## monoclinic FeRuGe (space group C2, monoclinic)
ML-DFT (r2SCAN) results
mean imaginary dielectric constant ε₂ due to interband transitions at wavelengths of 800 to 2500 nm: 33.0

## tetragonal YZrIn$_{6}$ (space group P4/mmm, tetragonal)
ML-DFT (r2SCAN) results
intensity reflection coefficient at 450 nm: 63.0 %

## Ba4GaSi3 (space group Pmm2)
ML-DFT (r2SCAN) results
volume-normalized absorption cross section of a small nanosphere in water (400–700 nm): 13.1 μm²/μm³

## orthorhombic Mg$_{3}$AgGa$_{2}$ (space group Cmmm, orthorhombic)
ML-DFT (r2SCAN) results
B: 58 GPa

## trigonal Pr$_{2}$O$_{3}$(01$\bar{1}$1) grown on orthorhombic BeSiN$_{2}$(010)
ML-r²SCAN+rVV10 results
interfacial dipole energy: -1.94 eV

## (010)-oriented orthorhombic NH$_{4}$ZnPO$_{4}$ surface (space group Pna2$_{1}$, orthorhombic)
ML-DFT (r2SCAN) results
E$_{SS}$ − E$_{V}$ (filled surface states): 0.298 eV

## hexagonal Ca$_{3}$Rh (space group P6$_{3}$/m, hexagonal)
ML-DFT (r2SCAN) results
lowest-energy plasmon: 7.9 eV

## monoclinic NaZnF$_{4}$ (space group C2/m, monoclinic)
ML-hybrid DFT (HSE06) results
predicted band-gap energy (incl. SOC): 1.57 eV

## hexagonal Mg$_{8}$ZnAs$_{6}$ (space group P6$_{3}$/mcm, hexagonal)
ML-DFT (r2SCAN) results
ΔE to next CB: 0.20 eV

## Y2B2Sb2S9 (space group P21/m)
ML-r²SCAN+rVV10 and r²SCAN results
conduction-band Fröhlich electron–phonon coupling constant: 1.76

## NaBiSe2 (space group R-3m)
ML-r²SCAN shifted to the HSE06 gap results
optical birefringence (λ → ∞): 0.262

## tetragonal YRh$_{4}$Al$_{2}$ (space group I4/mmm, tetragonal)
ML-DFT (r2SCAN) results
square root of the mean-square Fermi velocity: 4.18 ×10⁵ m/s